Surrogate-model predictions

Within surrogate r2SCAN+rVV10, the Nb3Se4(11-20) (P6_3/m)/BAs(111)B (F-43m) interface (remark: this method failed a lab check: work of separation) is found to have a work of separation of 0.8 J/m². Within surrogate r2SCAN+rVV10, the Fe(110) (Im-3m)/Cu6Sn5(100) (C2/c) interface is found to have a work of separation of 2.8 J/m². Within surrogate r2SCAN+rVV10, the PrH2(111) (Fm-3m)/Cr3C(001) (Pnma) interface is found to have a work of separation of 2.8 J/m². Within surrogate r2SCAN+rVV10, the NiSb2(101) (Pnnm)/Zn(0001) (P6_3/mmc) interface is found to have a work of separation of 1.1 J/m². Within surrogate r2SCAN+rVV10, Pt(111) on ZnTiO3(0001) (ilmenite structure) (remark: this method failed a lab check: a work of adhesion's change between two substrates) is found to have a work of separation of 1.2 J/m². the K(110) (Im-3m)/ThIr5(10-10) (P6/mmm) interface was studied in surrogate r2SCAN+rVV10, where its work of separation equals 1.7 J/m². Within surrogate r2SCAN+rVV10, P4/nmm InBi(001) on R-3 BaSnF6(01-12) (remark: this method failed a lab check: work of separation) is found to have a work of separation of 0.3 J/m². Within surrogate r2SCAN+rVV10, I4/mcm Mo5Ge3(100) on P-6m2 MoC(11-20) is found to have a work of separation of 2.8 J/m². Within surrogate r2SCAN+rVV10, the Ir(110) (Fm-3m)/ZnGeAs2(110) (I-42d) interface (remark: this method failed a lab check: work of separation) is found to have a work of separation of 3.7 J/m². Within surrogate r2SCAN+rVV10, the AlN(10-10) (P6_3mc)/GdVO4(110) (I4_1/amd) interface is found to have a work of separation of 1.6 J/m². the NbAu2(11-20) (P6/mmm)/AgAlSe2(110) (I-42d) interface was studied in surrogate r2SCAN+rVV10 (remark: this method failed a lab check: work of separation), where its work of separation equals 1.7 J/m². the ThNi2(0001) (P6/mmm)/Rb2PtCl6(111) (Fm-3m) interface was studied in surrogate r2SCAN+rVV10 (remark: this method failed a lab check: work of separation), where its work of separation equals 2.3 J/m². Within surrogate r2SCAN+rVV10, Fm-3m Cu(100) on R-3m RbLaSe2(0001) (remark: this method failed a lab check: work of separation) is found to have a work of separation of 0.3 J/m². Within surrogate r2SCAN+rVV10, Pmmn CuTe(001) on P-43m Cu3TaSe4(100) (remark: this method failed a lab check: work of separation) is found to have a work of separation of 0.5 J/m². Within surrogate r2SCAN+rVV10, the V(100) (Im-3m)/Cr2AlC(10-10) (P6_3/mmc) interface is found to have a work of separation of 3.7 J/m². Within surrogate r2SCAN+rVV10, Fm-3m Ni(100) on R-3m LaSb5O12(10-14) (remark: this method failed a lab check: work of separation) is found to have a work of separation of 2 J/m². the Ni3Sn4(001) (C2/m)/CaAg(010) (Cmcm) interface was studied in surrogate r2SCAN+rVV10, where its work of separation equals 1.6 J/m². Within surrogate r2SCAN+rVV10, the V3Sb(111) (Pm-3n)/Ni2B(110) (I4/mcm) interface is found to have a work of separation of 5.2 J/m². the SrTl(111) (Pm-3m)/GaPO4(0001) (P3_121) interface was studied in surrogate r2SCAN+rVV10 (remark: this method failed a lab check: work of separation), where its work of separation equals 2.7 J/m². the CaMoO4(101) (I4_1/a)/YCuS2(100) (Pnma) interface was studied in surrogate r2SCAN+rVV10, where its work of separation equals 0.8 J/m². Within surrogate r2SCAN+rVV10, the CaMg2As2(10-11) (P-3m1)/Sr2ZnN2(110) (I4/mmm) interface is found to have a work of separation of 0.9 J/m². the CoGa(110) (Pm-3m)/SrSnO3(001) (Pnma) interface was studied in surrogate r2SCAN+rVV10 (remark: this method failed a lab check: work of separation), where its work of separation equals 1.5 J/m². Cmcm CrB(111) on Pnma NiSi(001) was studied in surrogate r2SCAN+rVV10, where its work of separation equals 3.7 J/m². the Ti3Al(10-10) (P6_3/mmc)/YSi2(001) (I4_1/amd) interface was studied in surrogate r2SCAN+rVV10, where its work of separation equals 3.5 J/m².